Machine-learning estimates, not calculations

compound  method  remark  result
Cu(001) on MoC(10−11) (tungsten carbide structure)  estimated r2SCAN+rVV10  this method has passed no lab check, and failed one on pairs that react  interface separation energy 3.2 J m⁻²
Mo2N (100)/ScS (100)  estimated r2SCAN+rVV10  -  work of separation per unit area 1.7 J m⁻²